Estimates, from a fitted model

Table. ML-estimated total thermal conductivity [W/(m K)].
Zr3Sr3MgO10 2.7
Ca10In4Sb13 1.3
Sr4In2Te2S5 0.79
cubic Ba0.5Sr0.5F2 (Fm-3m, No. 225) 3.7
TaMnS3 4.5
AgLaSe2 0.9
CSICl4 1.0
SnPbO2 3.0